Estimated by a model fitted to DFT

crystal; method; work of separation [J m-2]
PrOI(001)/RbAgO(110) stack; ML-predicted r2SCAN+rVV10; 0.19